# Surrogate-model predictions (not simulated directly)

a film of TaB2 on Si(100), with S segregation was studied in ML-r2SCAN with HSE06 band edges (remark: this method failed a lab check), where its n-type barrier height equals 0.35 eV.
Fe in an interstitial position in RbTaO3 [C2/m] (at the chemical potential limit most favorable to the defect) was studied in ML-r2SCAN with HSE06 band edges (remark: further charges may be stable), where its defect formation energy at mid-gap equals 0.69 eV.
amorphous Ta49Si38La13 oxynitride with 33% N was studied in ML-DFT (r2SCAN) (remark: a learned potential made the glass), where its energy of formation per atom equals -2.34 eV/atom.
Within ML-r2SCAN on a learned potential's paths, N migration by the vacancy mechanism in AcN2 [R-3m] (path: the easiest) is found to have an Em of 1.21 eV.